Values estimated by a neural network for known or invented materials (not simulated directly)

crystal & method & remark & Schottky barrier Φ_n [eV] \\
\hline
orthorhombic Zr3AlN(010) on cubic PbTe(100) & ML-r2SCAN+rVV10 with HSE06 band edges & this method failed a lab check & -0.07 \\
AuCu3-type TmIn3(110) on orthorhombic PdSe2(001) & ML-r2SCAN+rVV10 with HSE06 band edges & this method failed a lab check; 4f levels left out & 0.28 \\